formula  space group  case  method  remark  result
tetragonal Pd$_3$Ga$_2$  P4/mmm, no. 123  -  ML-DFT (r2SCAN)  -  theoretical density 10.4 g/cm^3
trigonal HfS$_2$ (0001) on a cubic SrTiO$_3$ (100) substrate, coincidence cell 4  -  -  ML-r²SCAN+rVV10  -  potential step due to the interface dipole -0.20 eV
Ca2RhIn5  R3  -  ML-DFT (r2SCAN)  -  perceptual lightness L* 83.0
orthorhombic Y$_4$SiGeC  Cmcm, no. 63  -  ML-DFT (r2SCAN)  -  ρλ 151 ×10⁻¹⁶ Ω m²
Pb6ZnCo5Si6O24  P1  -  ML-r²SCAN+U shifted to the HSE06 gap  -  long-wavelength refractive-index anisotropy 0.0211
cubic AlCo$_2$Ir$_8$O$_5$  Fd-3m, no. 227  -  ML-DFT (r2SCAN)  -  abs(P(E$_F$)) 2.2 %
rhombohedral Au$_{26}$As  R-3m, no. 166  -  ML-DFT (r2SCAN)  -  modulus of elasticity 49.1 GPa
Al8Ga3Ge2TePd6  Fm-3m  -  ML-DFT (r2SCAN)  -  dip reflectivity R$_{dip}$ 47.9 %
cubic Ar (110) on a Nowotny–Juza LiZnN (110) substrate  -  -  ML-r²SCAN+rVV10  -  smallest cross-interface atomic separation 2.99 Å
trigonal MgIr$_3$Ru$_3$P$_4$  P3m1, no. 156  -  ML-DFT (r2SCAN)  -  ν 0.328
Co3Zn7O13Te  R3c  at 300 K  ML-r²SCAN+U  -  50% quantile of the κ$_L$-weighted phonon frequency distribution 53.5 1/cm
amorphous Zr67Ti20Sr13 oxide  -  -  ML-r²SCAN+rVV10  a learned potential made the glass  mean bond distance 2.172 Å
Cu3Ni2Ag3F18  P21/m  -  ML-DFT (r2SCAN)  probably metallic, and in good metals electrons carry most of the heat  glass limit of κ$_{lat}$ 1.03 W m⁻¹ K⁻¹
monoclinic Pd$_2$As$_3$  C2/m, no. 12  -  ML-DFT (r2SCAN)  -  theoretical density 7.89 g/cm^3
orthorhombic Sr$_2$Mg$_5$Ga$_5$  Pmmm, no. 47  -  ML-DFT (r2SCAN)  -  maximum Drude plasma frequency 5.79 eV
NbIr2Mo3  Pm  -  ML-DFT (r2SCAN)  -  mean sound speed 3.51 km/s